Estimates, from a fitted model

# ML-estimated static dielectric constant; ML-estimated band gap [eV]; ML-estimated bulk modulus [gigapascals]
Nd2EuNbO6 22.0 1.57 135
Pr2MnCoO6 18.1 1.22 161
ZnCu2Bi4O9 24.4 1.70 69
NaYTi4O10 30.2 3.33 143
Cs4KRu2Cl13 6.3 1.55 12.9
Rb2Ca6O7 11.5 5.45 82
AgAl0.97Fe0.03O2 10.3 3.11 176
Ce2CdTe4 14.8 1.36 40.1
La0.3Nd0.7FeO3 28.4 2.06 171
Er2Ga2Cl2O5 10.2 4.98 88
Ho2Se4O11 10.9 4.52 39.1
Cr0.64Co1.36O3 10.6 1.24 128
Mg2SnGeN4 9.5 2.94 144
Ag1.6V0.4PdS2O8 7.6 2.14 40.1
VIO5 18.3 2.10 38.5
Bi0.7Y0.3VO4 31.3 2.60 93